* amorphous Dy58Al42 oxide: ML-r2SCAN+rVV10 (remark: a learned potential made the glass) modulus of elasticity in tension 118 GPa
* amorphous Ge0.41Sb0.16Te0.24S0.19: ML-r2SCAN+rVV10 (remark: a learned potential made the glass) modulus of elasticity in tension 33 GPa
* amorphous Si45Ge29In26: ML-r2SCAN+rVV10 (remark: a learned potential made the glass) modulus of elasticity in tension 78 GPa
* amorphous Sn80As14Zn6 oxide: ML-r2SCAN+rVV10 (remark: a learned potential made the glass) modulus of elasticity in tension 115 GPa
* amorphous silicon zirconium oxynitride (Zr/(Si+Zr) = 0.1, N/(N+O) = 0.24): ML-r2SCAN+rVV10 (remark: a learned potential made the glass) modulus of elasticity in tension 104 GPa
* amorphous Hf80Sn16W4 oxide: ML-r2SCAN+rVV10 (remark: a learned potential made the glass) modulus of elasticity in tension 138 GPa
* amorphous Zr45Al44Si11 oxynitride with 22% N: ML-r2SCAN+rVV10 (remark: a learned potential made the glass) modulus of elasticity in tension 147 GPa
* amorphous In65Ge35 oxide: ML-r2SCAN+rVV10 (remark: a learned potential made the glass) modulus of elasticity in tension 97 GPa
* amorphous Ta0.3Si0.28Zr0.23La0.19O2.06: ML-r2SCAN+rVV10 (remark: a learned potential made the glass) modulus of elasticity in tension 87 GPa
* amorphous Si0.52Ge0.3Li0.18O1.73: ML-r2SCAN+rVV10 (remark: a learned potential made the glass) modulus of elasticity in tension 61 GPa
* amorphous Hf0.34B0.29Ti0.22Ta0.15O1.93: ML-r2SCAN+rVV10 (remark: a learned potential made the glass) modulus of elasticity in tension 102 GPa
* amorphous Fe0.63Si0.24B0.13: ML-r²SCAN (remark: a learned potential made the glass; the modulus is about 15% above a fully relaxed glass's) modulus of elasticity in tension 175 GPa
* amorphous Zr44Pb29Se16Al11 oxynitride with 76% N: ML-r2SCAN+rVV10 (remark: a learned potential made the glass) modulus of elasticity in tension 88 GPa
* amorphous silicon-boron-nitrogen-hydrogen (13 at.% Si, 21 at.% B, 38 at.% N and 28 at.% H, 2.367 g/cm3): ML-r2SCAN+rVV10 (remark: a learned potential made the glass) modulus of elasticity in tension 162 GPa
* amorphous Ge0.12Si0.19Te0.69: ML-r2SCAN+rVV10 (remark: a learned potential made the glass) modulus of elasticity in tension 18 GPa
* B-Fe-Si-P glass (28 at.% Fe, 22 at.% Si and 14 at.% P, balance B): ML-r²SCAN (remark: a learned potential made the glass; the modulus is about 15% above a fully relaxed glass's) modulus of elasticity in tension 169 GPa